1. monoclinic Rb$_{3}$CrF$_{6}$ (P2$_{1}$/c): ML-r2SCAN+U VB1–VB2 splitting in the spin channel of the VBM 0.000 eV
2. orthorhombic MgIrPtB (Amm2): ML-r²SCAN stiffness coefficient c$_{33}$ 327 GPa
3. Mg2PdPt (Pm-3): ML-r²SCAN speed of sound (transverse waves) 2.02 km s⁻¹
4. Ca10(PO4)6Sb (P-3): ML-r²SCAN energy difference between the first and second conduction bands 0.88 eV
5. tetragonal HgBeSe$_{2}$ (P$\bar{4}$m2): ML-r²SCAN stiffness coefficient c$_{66}$ 18.1 GPa
6. trigonal TlInF$_{4}$ (P31c): ML-r²SCAN dE_g/dP -87 meV/GPa
7. tetragonal Zn$_{4}$SbSe$_{2}$Br (I$\bar{4}$2m): ML-r2SCAN shifted to the HSE06 gap birefringence at a wavelength of 589 nm 0.062
8. monoclinic Mn$_{8}$SnNi$_{2}$ (C2/m): ML-r²SCAN L* (CIELAB colour) 77.0
9. Hf2SiNi6Ir16Rh3 (P63/mmc): ML-r²SCAN σ$_{abs}$/V for a small spherical nanoparticle in water at λ = 400–700 nm 10.0 μm²/μm³
10. InAlAs (In content 43.75%)/GaAsSb (Sb content 6.25%), strained to InP (001): ML-HSE06 + spin-orbit coupling predicted energy gap of GaAs$_{0.9375}$Sb$_{0.0625}$ 0.579 eV
11. rhombohedral CeNiO$_{3}$ (R$\bar{3}$c): ML-r2SCAN+U amorphous limit of the lattice thermal conductivity 1.37 W/mK
12. orthorhombic Pr$_{23}$Mg$_{2}$Tl$_{4}$In$_{8}$Ir$_{11}$ (Pmn2$_{1}$): ML-r²SCAN (remark: 4f moments left out) net spin moment 0.000 μB/atom